Compound & Space group & System & Method & Remark & Result \\
\hline
Al4C3 & R-3m & lithium on the aluminum site (LiAl), Δμ at the growth limit of lowest defect ΔHf & ML-r2SCAN with HSE06 band edges & further charges may be stable & defect formation enthalpy with the Fermi energy at midgap 1.69 eV \\
Sc2CoIn & P4/mmm & Co and In on each other's sites, charge: 0 & ML-r2SCAN & - & formation energy of a pair of neighbouring anti-site defects 1.21 eV \\
ScYH2S2 & Pmc21 & - & ML-r2SCAN & - & formation energy from the elements -1.59 eV atom⁻¹ \\
Hf4Mg6AgRh5Au2 & P4/mmm & - & ML-r2SCAN & - & estimated E_gap 0.00 eV \\
ordered Mg0.4Cd0.2Hg0.4Te0.6S0.4 & P-1 & oxygen on the tellurium site (OTe) & ML-HSE06 & further charges may be stable & (−/0) thermodynamic transition level above the valence band edge 1.30 eV \\
interface between Mo3Si and CdS(0001) & - & - & ML-r2SCAN & - & interfacial energy σ 1.11 J/m2 \\
Ba3BiAs3 & P213 & - & ML-r2SCAN+rVV10 & - & bulk modulus K 33.5 GPa \\
Nb16.2Ga10Sn6.1O67.7 glass & - & - & ML-r2SCAN & a learned potential made the glass & εs 16.1 \\
Ba2GdMoO6 & C2/m & - & ML-r2SCAN+U & without LO-TO splitting & ω_max(Γ) 793 cm⁻¹ \\
BiCuGe2S6 & C2/c & - & ML-HSE06 & - & estimated E_gap 1.68 eV \\
interface between ZrNi3 and Si(111) & - & - & ML-r2SCAN & - & interfacial energy σ -0.01 J/m2 \\
ZrInGa2 & P4/mmm & (221) surface plane & ML-r2SCAN & - & specific surface energy 0.76 J/m2 \\